Output of a DFT surrogate for materials that may not exist (not first-principles results):

| Formula | Space group | Theory | Remark | Result |
|---|---|---|---|---|
| C9H9F3N2O3S | P2_1, no. 4 | ML-r2SCAN+rVV10 | - | conduction-band effective mass 7.6 m₀ |
| SrBr2O4 in bilayer form | - | ML-r2SCAN+rVV10 | this method failed a lab check | separation energy per unit area 0.370 J/m² |
| CdCu2SSiTe3 | Cm, no. 8 | ML-HSE06 hybrid DFT | - | electronic contribution to the dielectric constant 8.3 |
| AuCu/BAs (001) contact | - | ML-r2SCAN meta-GGA | - | interface energy E_int 0.77 J/m² |